Formula & Theory & Remark & Density [g/cm³] \\
\hline
amorphous Nb49As20Sb7Te24 & ML-r2SCAN+rVV10 & a learned potential made the glass & 6.85 \\
glassy Zn$_{0.47}$Te$_{0.42}$S$_{0.11}$ & ML-r2SCAN+rVV10 & a learned potential made the glass & 5.20 \\